Machine-learning estimates, not calculations

According to ML-predicted HSE06, the Sc_Si-Se_O complex in alpha-quartz SiO2 has a binding energy, neutral complex from neutral partners of 2.29 eV.

According to ML-HSE06, Be on C's site next to interstitial O in C [Fd-3m] has a binding energy in the neutral charge state of 3.89 eV.

At the ML-estimated HSE06 level, a complex of Zn at a site normally held by Ga and the Ni_Ga substitutional defect at nearest-neighbour separation in zinc-blende GaAs [F-43m] shows a pair binding energy (Ni_Ga(-1) + Zn_Ga(-1) → Ni_Ga–Zn_Ga(-2)) of -0.27 eV.

At the ML-HSE06 level, the first-neighbour pair formed by the Li_i defect and F at a site normally held by O in baddeleyite-type HfO2 shows a binding energy in the neutral charge state of 0.73 eV.

At the surrogate HSE06 level, F on O's site next to interstitial K in c-In2O3 shows a binding energy with the Fermi level at the host's own trapped hole's level of -0.3 eV.

According to surrogate HSE06, an Al atom occupying a Ge site next to substitutional P on the O sublattice in rutile GeO2 has a binding energy for Al_Ge(-1) + P_O(0) → Al_Ge–P_O(-1) of -0.19 eV.

At the ML-estimated HSE06 level, a C atom occupying an Y site paired with Zn on the Y site in cubic Y2O3 shows a charge-neutral pair binding energy of 4.54 eV.

At the estimated HSE06 level, C on As's site next to Se on As's site in zinc-blende AlAs [F-43m] shows an energy gain upon C_As(-1) + Se_As(+1) → C_As–Se_As(0) of 0.38 eV.

According to estimated HSE06, a B_Si substitution next to interstitial Fe in beta-Si3N4 has a Fermi-level-dependent binding energy at the valence band's top of 2.08 eV.

According to ML-estimated HSE06, a complex of As replacing a La atom and an O atom occupying an Al site in rhombohedral LaAlO3 has a binding energy (positive if they attract) (As_La(0) + O_Al(-1) → As_La–O_Al(-1)) of 1.31 eV.

At the ML-estimated HSE06 level, a single Ga atom replacing Hf paired with Sc occupying one Hf site at nearest-neighbour distance in HfZrO4 [Pc] (an ordered alloy) shows a binding energy (positive if they attract) (Ga_Hf(0) + Sc_Hf(0) → Ga_Hf–Sc_Hf(0)) of 0.82 eV.

At the ML-HSE06 level, Cd on Ga's site next to Zn on Ga's site in wurtzite GaN shows a binding energy (positive if they attract) (Cd_Ga(-1) + Zn_Ga(-1) → Cd_Ga–Zn_Ga(-2)) of -0.49 eV.

According to ML-HSE06, the Nb-on-Mo substitution with substitutional Ti on the Mo site as its nearest neighbour in molybdenite (MoS2) [P63/mmc] has a binding energy (positive if they attract) (between neutral defects) of -0.05 eV.

At the ML-HSE06 level, S on Si's site next to interstitial Co in silicon shows a binding energy (positive if they attract) (Fermi level at mid-gap) of 0.56 eV.

According to ML-predicted HSE06, Ge at a Ga site paired with a Cr interstitial in β-Ga2O3 [C2/m] has a binding energy (positive if they attract) (Ge_Ga(+1) + Cr_i(+1) → Ge_Ga–Cr_i(+2)) of -0.43 eV.

According to estimated HSE06, the nearest-neighbour pair of the Na_Si substitutional defect and Sb substituting for Si in orthorhombic Si2N2O has a fixed-charge binding energy (q = 0) of 1.49 eV.

At the estimated HSE06 level, Mg substituting for Ca beside an Al_Ca substitution in CaF2 [Fm-3m] shows a binding energy with pair and constituents neutral of 0.32 eV.

At the ML-predicted HSE06 level, the As_O-Ta_Al complex in θ-Al2O3 shows an energy lowering upon pairing, As_O(+3) + Ta_Al(+2) → As_O–Ta_Al(+5) of -2.05 eV.

At the ML-predicted HSE06 level, La on Zr's site next to Li on Zr's site in baddeleyite (ZrO2) shows a stabilization energy of the pair in La_Zr(-1) + Li_Zr(-1) → La_Zr–Li_Zr(-2) of 0.79 eV.

According to estimated HSE06, a defect pair of a vanadium interstitial and a vanadium interstitial in CuAu-type InGaAs2 (an ordered alloy) has a pair binding energy (neutral pair from neutral constituents, isolated defects minus complex) of 0.62 eV.

At the surrogate HSE06 level, P on Sr's site next to Zn on Ti's site in tetragonal SrTiO3 shows a binding energy of the -2 complex of 0.2 eV.

At the surrogate HSE06 level, C on Mg's site next to Sc on Mg's site in rock-salt MgO shows a binding energy (positive if they attract) (C_Mg(-3) + Sc_Mg(0) + e⁻ → C_Mg–Sc_Mg(-4)) of 2.74 eV.

According to surrogate HSE06, the Zr_Zn-Fe_i complex in cubic ZnSe has a reaction energy gain for Zr_Zn(+2) + Fe_i(0) → Zr_Zn–Fe_i(+2) of 0.22 eV.

At the surrogate HSE06 level, P substituting for O paired with Zn in place of one O atom in wurtzite ZnO shows a complex binding energy for total charge +2 of 1.68 eV.

At the surrogate HSE06 level, a nearest-neighbor pair of a Ta_Zn substitution and O substituting for In in crystalline InGaZnO4, with Ga and Zn ordered in rows shows a binding energy (positive if they attract) (Fermi level at mid-gap) of 0.43 eV.

According to estimated HSE06, a complex of Ti substituting for Si and Te occupying one Si site at nearest-neighbour separation in 4H-SiC has a pair binding energy for a Fermi level at the conduction band's bottom of 0.5 eV.

According to ML-predicted HSE06, a Ta atom occupying an Al site next to W at an Al site in wurtzite AlN has a binding energy of the complex formed via Ta_Al(0) + W_Al(0) → Ta_Al–W_Al(0) of 1.26 eV.

At the surrogate HSE06 level, the O_Te substitutional defect as a nearest neighbour of Na at an interstitial site in cubic ZnTe shows a binding energy evaluated at mid-gap of 0.17 eV.

At the ML-estimated HSE06 level, a complex of Zr occupying one Ga site and substitutional As on the Ga site at nearest-neighbour separation in zinc-blende GaP [F-43m] shows a binding energy (positive if they attract) (As_Ga(+2) + Zr_Ga(+1) → As_Ga–Zr_Ga(+3)) of -0.58 eV.

According to surrogate HSE06, the Sb-on-In substitution with Cl occupying one P site as its nearest neighbour in zinc-blende InP has a fixed-charge binding energy for Cl_P(0) + Sb_In(+1) + e⁻ → Cl_P–Sb_In(0) of 0.99 eV.

At the ML-predicted HSE06 level, the first-neighbour pair formed by one P atom in place of a host Si atom and Sb at a site normally held by Hf in hafnon, HfSiO4 shows a binding energy (positive if they attract) (P_Si(+1) + Sb_Hf(-1) → P_Si–Sb_Hf(0)) of 0.62 eV.

According to estimated hybrid DFT (HSE06), a complex of vanadium incorporated on the germanium sublattice and phosphorus incorporated on the silicon sublattice in zinc-blende Si<sub>0.5</sub>Ge<sub>0.5</sub> [F-43m, no. 216] (ordered alloy phase) has a complex binding energy (positive = bound) for P<sub>Si</sub><sup>+1</sup> + vanadium<sub>Ge</sub><sup>-1</sup> -> (P<sub>Si</sub>-vanadium<sub>Ge</sub>)<sup>0</sup> of 0.8 eV.